Surrogate-model predictions

NbGe₂ (10-11)/YCu₅ (11-21)
functional: ML-r2SCAN+rVV10
work of separation: 2.92 J/m²

Ta₅Ge₃ (101)/ferroelectric orthorhombic HfO₂ (210)
functional: ML-r2SCAN+rVV10
remark: this method failed a lab check: work of separation
work of separation: 2.05 J/m²

ScRh₃ (110)/CuCl (100)
functional: ML-r2SCAN+rVV10
remark: this method failed a lab check: work of separation
work of separation: 2.29 J/m²

HfSi₂ (010)/LaAsTe (001)
functional: ML-r2SCAN+rVV10
remark: this method failed a lab check: work of separation
work of separation: 1.57 J/m²

Ni₂Si (001)/V₃B₂ (100)
functional: ML-r2SCAN+rVV10
work of separation: 5.22 J/m²

P-6m2 WC(10-11) on Im-3m W(111)
functional: ML-r2SCAN+rVV10
work of separation: 5.89 J/m²

hexagonal NbN (10-12)/Hf (10-11)
functional: ML-r2SCAN+rVV10
work of separation: 4.92 J/m²

BeSiN₂ (100)/hexagonal CdSe (10-10)
functional: ML-r2SCAN+rVV10
work of separation: 1.34 J/m²